Estimated by a model fitted to DFT

ML-estimated r²SCAN+rVV10 run on cubic TmMg(100) deposited on CsCl-type TiTc(100) finished: work of separation per unit area = 3.67 J m-2
ML-estimated r²SCAN+rVV10 run on Fm-3m Ni(110) on I41/amd TbVO4(110) (remark: this method failed a lab check: work of separation) finished: work of separation per unit area = 1.58 J m-2
ML-estimated r²SCAN+rVV10 run on tetragonal CuAlS2(110) deposited on rhombohedral RbNdS2(10-14) finished: work of separation per unit area = 0.58 J m-2
ML-estimated r²SCAN+rVV10 run on hexagonal Hf(10-10) deposited on tetragonal MnF2(110) (remark: this method failed a lab check: work of separation) finished: work of separation per unit area = 2.67 J m-2
ML-estimated r²SCAN+rVV10 run on orthorhombic RuB2(100) deposited on oP10-CrB4(100) finished: work of separation per unit area = 4.21 J m-2
ML-estimated r²SCAN+rVV10 run on cubic V3Sn(100) deposited on tetragonal ZnSiAs2(100) (remark: this method failed a lab check: work of separation) finished: work of separation per unit area = 2.38 J m-2
ML-estimated r²SCAN+rVV10 run on rhombohedral LiCoO2(10-14) deposited on stannite-type Cu2CdSnTe4(001) finished: work of separation per unit area = 0.51 J m-2
ML-estimated r²SCAN+rVV10 run on Ca(111)/B-terminated aluminium diboride-type MgB2(10−14) interface (remark: this method has passed no lab check, and failed one on pairs that react) finished: interface separation energy = 1.99 J m-2
ML-estimated r²SCAN+rVV10 run on 3C-Ag(110) deposited on rhombohedral NiS(11-20) finished: work of separation per unit area = 1.42 J m-2
ML-estimated r²SCAN+rVV10 run on Fm-3m K2PtCl6(110) on Pnma Bi2S3(100) finished: work of separation per unit area = 0.16 J m-2
ML-estimated r²SCAN+rVV10 run on trigonal MgO2H2(0001) deposited on cubic PbF2(111) finished: work of separation per unit area = 0.37 J m-2
ML-estimated r²SCAN+rVV10 run on trigonal Ta2C(01-11) deposited on orthorhombic LaRh(111) finished: work of separation per unit area = 2.95 J m-2
ML-estimated r²SCAN+rVV10 run on orthorhombic SrHfO3(101) deposited on orthorhombic perovskite KNbO3(100) finished: work of separation per unit area = 1.11 J m-2
ML-estimated r²SCAN+rVV10 run on I-42d CuGaSe2(103) on I41/amd LuPO4(110) finished: work of separation per unit area = 0.36 J m-2
ML-estimated r²SCAN+rVV10 run on Cr(110) on Mg-ended KMgF3(001) (cubic perovskite structure) (remark: this method failed a lab check: a work of adhesion's change between two substrates) finished: interface separation energy = 0.6 J m-2
ML-estimated r²SCAN+rVV10 run on Pa-3 CoS2(100) on Pnma CaZrO3(100) (remark: this method failed a lab check: work of separation) finished: work of separation per unit area = 0.77 J m-2
ML-estimated r²SCAN+rVV10 run on Fm-3m NaF(100) on Pnma BaCl2(100) finished: work of separation per unit area = 0.22 J m-2
ML-estimated r²SCAN+rVV10 run on TiSi2(021) (Cmcm) deposited on monoclinic Ni3Sn4(20-1) finished: work of separation per unit area = 2.67 J m-2
ML-estimated r²SCAN+rVV10 run on α-Ti3SiC2(0001) deposited on rhombohedral RbLaSe2(10-14) (remark: this method failed a lab check: work of separation) finished: work of separation per unit area = 1.43 J m-2
ML-estimated r²SCAN+rVV10 run on P42/nmc HfO2(100) on F-43m BN(110) finished: work of separation per unit area = 2.56 J m-2
ML-estimated r²SCAN+rVV10 run on rutile-type IrO2(100) deposited on trigonal CaMg2N2(0001) (remark: this method failed a lab check: work of separation) finished: work of separation per unit area = 1.85 J m-2
ML-estimated r²SCAN+rVV10 run on Pnma Ir3Si4(100) on P63mc InN(10-10) (remark: this method failed a lab check: work of separation) finished: work of separation per unit area = 3.46 J m-2
ML-estimated r²SCAN+rVV10 run on hexagonal MoP(10-10) deposited on orthorhombic Te2SO7(010) (remark: this method failed a lab check: work of separation) finished: work of separation per unit area = 0.21 J m-2
ML-estimated r²SCAN+rVV10 run on Pm-3m Ti3AlC(100) on R-3c LaAlO3(10-14) (remark: this method failed a lab check: work of separation) finished: work of separation per unit area = 1.8 J m-2
ML-estimated r²SCAN+rVV10 run on P63/mmc Zn(10-10) on I4/mmm KAgO(110) (remark: this method failed a lab check: work of separation) finished: work of separation per unit area = 0.6 J m-2
ML-estimated r²SCAN+rVV10 run on tetragonal TiSb2(101) deposited on hexagonal TaS2(0001) finished: work of separation per unit area = 0.96 J m-2
ML-estimated r²SCAN+rVV10 run on rhombohedral Zr3O(10-11) deposited on tetragonal Nb3B2(100) finished: work of separation per unit area = 4.07 J m-2
ML-estimated r²SCAN+rVV10 run on C49 HfGe2(021) deposited on cubic Nb3Ge(100) finished: work of separation per unit area = 3.23 J m-2
ML-estimated r²SCAN+rVV10 run on monoclinic LaNbO4(22-1) deposited on wurtzite-stannite Cu2CdSiSe4(010) finished: work of separation per unit area = 0.68 J m-2
ML-estimated r²SCAN+rVV10 run on Cmcm CaAg(010) on I4/mmm La2BiO2(101) finished: work of separation per unit area = 1.45 J m-2
ML-estimated r²SCAN+rVV10 run on tetragonal FeNi(101) deposited on rutile-type IrO2(100) finished: work of separation per unit area = 4.06 J m-2
ML-estimated r²SCAN+rVV10 run on Fm-3m Co(100) on Fd-3m Co3O4(100) (remark: this method failed a lab check: work of separation) finished: work of separation per unit area = 3.27 J m-2